Estimates, from a fitted model

For each compound: ML-estimated energy gap [electron-volts]; ML-estimated Debye temperature [K]; ML-estimated melting temperature [kelvins]; ML-estimated room-temperature thermal conductivity [W/(m K)]; ML-estimated energy of formation [eV/at.]
AgAl$_{0.56}$Ga$_{0.44}$Te$_{2}$ = 1.73 184 1056 1.04 -0.38
B$_{0.75}$C$_{21.25}$H$_{12}$S$_{4}$ = 2.13 252 562 4.19 0.09
As1.9Si0.1Os = 0.83 390 1631 7.7 -0.28
Pnma HgICl = 3.10 101 515 0.435 -0.53
Sn$_{0.89}$Ge$_{0.11}$Se = 0.85 189 924 0.86 -0.42
AgBiHfS$_{4}$ = 1.31 199 1278 0.72 -0.88
NaSrAuS3 = 1.93 207 1023 0.91 -1.13
In$_{0.53}$Ag$_{0.037}$Ga$_{0.333}$Al$_{0.1}$As = 0.95 266 1156 3.45 -0.33